Estimates for ideal, clean interfaces

estimated r²SCAN+rVV10 gives Fm-3m VN(100) on Fm-3m Li2Se(110) (remark: this method failed a lab check: work of separation) an ideal work of separation (W_sep) of 0.74 J/m2.

estimated r²SCAN+rVV10 predicts that W2C(010)/Ca2V2O7(100) (remark: this method failed a lab check: work of separation) has an ideal work of separation (W_sep) of 2.91 J/m2.